## tetragonal AlCoGe2 (No. 139)
ML-r2SCAN results
wavelength of the reflectance dip: 477 nm

## rhombohedral Ag2CaZn9 (No. 166)
ML-r2SCAN results
wavelength of the reflectance dip: 625 nm

## trigonal BaCaIn2Ni2 (No. 164)
ML-r2SCAN results
wavelength of the reflectance dip: 461 nm

## tetragonal Al4Ni3Rh (No. 123)
ML-r2SCAN results
wavelength of the reflectance dip: 523 nm

## Ba2CoMnO6 (Fm-3m)
ML-r2SCAN results
wavelength of the reflectance dip: 500 nm

## tetragonal CuScTi5Zn14 (No. 123)
ML-r2SCAN results
wavelength of the reflectance dip: 446 nm

## Pt6CuZn5 (Immm)
ML-r2SCAN results
wavelength of the reflectance dip: 529 nm

## hexagonal GeSnY (No. 189)
ML-r2SCAN results
wavelength of the reflectance dip: 469 nm